Estimated by a model fitted to DFT

| formula | space group | case | functional | result |
|---|---|---|---|---|
| monoclinic HfO2 | P21/c | Si_Hf substitution next to interstitial Mn | ML-predicted HSE06 | binding energy (attraction positive) for Si_Hf(-1) + Mn_i(-1) → Si_Hf–Mn_i(-2) 1.03 eV |
| α-Al2O3 | - | C_i interstitial beside C at an Al site | ML-HSE06 | pair binding energy at total charge +1 4.03 eV |